Rough figures, taken from calculations and perturbed at random.

Based on approximate r2SCAN, the free energy of grain boundary segregation for Mo in W at 800 K is estimated at about -0.30 eV.
Approximate HSE06 + SOC | Hg0.125Zn0.875Se/Ge, pseudomorphic on Ge(110) (remark: this method failed a lab check: barrier for electrons) | CBO (Ge relative to Hg0.125Zn0.875Se) | 0.28 eV
The predicted dopant energy in bulk Al0.5Ga0.5As relative to bulk GaAs for substitutional O on the As site at the Al0.5Ga0.5As/GaAs(001) interface (1.56×10¹⁴ per cm²), using approximate HSE06, is -1.00 eV.
When Ta_i diffusion in garnet Y3Al5O12 (doubly positive, unpaired electrons: 1) (remark: By the program's test, r2SCAN's top is a crossing of two electronic states, and not a smooth saddle) is treated with approximate r2SCAN, the migration energy (E_m) for three-dimensional transport is about 1.72 eV.
The table lists the approximate r²SCAN (VASP, relaxed) E_seg relative to the bulk for S for Ge in the film (site 1, with 3 Ti, 1 Ge and 3 Si as neighbours) at a contact of amorphous Ti0.50(Si,Ge)0.50 on Si0.5Ge0.5, sample 21 as about -2.3 eV.
Entry for Re migration by the vacancy mechanism in Ag (Fm-3m, fcc, on Ag's site, paired with a vacancy of Ag) (remark: The lowest form has the vacancy as far from the guest as the definition allows, so they may repel, and be kept together only by the definition): approximate r2SCAN single-vacancy formation energy = 0.68 eV.
For reference, the approximate r²SCAN+rVV10 with HSE06 band edges VBO (LaAlO3 relative to GaN) for cubic LaAlO3(100) on top of hexagonal GaN(11-20) is -1.43 eV.
With approximate r²SCAN (Ansatz, on VASP's structure), the change in n-type Schottky barrier height for the sulfur dopant replacing silicon at film site 5, next to 8 Ti and 1 Si atoms, in sample 3 of an amorphous Ti0.50Si0.50 contact to silicon is 0.2 eV.
Next is a N–Sc defect pair (N_i–Sc_Al) in wurtzite AlN, where approximate r2SCAN puts the ε(+1/0) − E_v at about 1.1 eV.
